Surrogate-model predictions for possibly hypothetical materials

Calculations on Ga2Be3Zn in R-3m with ML-DFT (PBEsol) yield a room-temperature resistivity of 6.8 micro-ohm cm.
With an ML model of the study of a defect (r2SCAN, against HSE06's band edges), we obtain for iron-site nickel in Ga3FeN4 in Cm (remark: further charges may be stable) a mid-gap defect formation energy in the most favourable chemical-potential limit of 2.79 eV.
With ML-r2SCAN meta-GGA, we obtain for Ni2ZnGe3 in Pn-3m a modulus of rigidity of 40.6 GPa.
With ML-r2SCAN meta-GGA, we obtain for a-Co44P40B11Fe5 (remark: a learned potential made the glass) a dens. of 6.26 g cm⁻³.
With ML-r2SCAN meta-GGA, we obtain for the (021) surface of modderite (CoAs) a WF of 5.00 eV.
Calculations on a-Se67Si21Sb12 with ML-r2SCAN+D3 (remark: a learned potential made the glass) yield a predicted electronic band gap ignoring tail states of 2.00 eV.
With ML-r2SCAN+rVV10, we obtain for HgSi2Bi2 in P-1 a predicted band-gap energy of 0.00 eV.
With ML-r2SCAN+U, we obtain for Gd8CuNi3O16 in C2/m a modulus of rigidity of 60 GPa.
With ML-r2SCAN+U, we obtain for KRb3V2Si4O16 in P-1 a modulus of rigidity of 17.4 GPa.
Calculations on LiY2SbO6 in R3 with ML-r2SCAN meta-GGA yield a predicted band-gap energy of 4.60 eV.
With ML-r2SCAN with HSE06 band edges, we obtain for HfAl3 on AlGaN2(0001) (remark: this method failed a lab check) a Schottky barrier height for electrons of 1.14 eV.
Calculations on Lu3GaAgMoO10 in R-3 with ML-r2SCAN meta-GGA yield a static dielectric constant ε_0 of 36.1.
Calculations on Ta4Nb6Ag2Au3Se20 in R-3m with ML-r2SCAN+rVV10 yield a predicted band-gap energy of 0.00 eV.
With ML-r2SCAN meta-GGA, we obtain for K2PbZnO4 in P2/c an ε_inf of 4.13.
Calculations on the (001) surface of ZnCoNi in Amm2 with an ML model of the study of adsorption in HSE06+D4 (starting from r2SCAN+rVV10's structures) yield a CO adsorption energy (HSE06+D4) of -1.56 eV.
Calculations on AgPb2PaS5 in Cmc21 with ML-r2SCAN+rVV10 yield a predicted band-gap energy of 1.14 eV.
Calculations on C3H12N12O2 in P-1 with ML-r2SCAN+rVV10 yield a hole effective mass of 11.6 mₑ.
With ML-r2SCAN meta-GGA, we obtain for Nd(HCO2)3 in R3m an electron band mass of 1.45 mₑ.
With ML-r2SCAN with HSE06 band edges, we obtain for Ti3Cu4 on AlGaN2(0001) (remark: this method failed a lab check) a Schottky barrier height for electrons of 1.19 eV.
Calculations on amorphous C84H16 at 2.165 g/cm³ with ML-r2SCAN+rVV10 (remark: a learned potential made the glass) yield an elastic modulus (E) of 239 GPa.
Calculations on RbBO2 in R-3m with ML-r2SCAN meta-GGA yield a hole effective mass of 3.7 mₑ.
Calculations on Au(111) on LaScO3(001) (orthorhombic perovskite structure) with ML-r2SCAN+rVV10 with HSE06 band edges yield a Schottky barrier height for electrons of 3.26 eV.
Calculations on the (112) surface of Ti3PdAl4 in P4/mmm with ML-r2SCAN meta-GGA yield a WF of 4.38 eV.
Calculations on amorphous Ge31Sb8Se61 with ML-HSE06 hybrid DFT (remark: a learned potential made the glass) yield a predicted electronic band gap ignoring tail states of 2.09 eV.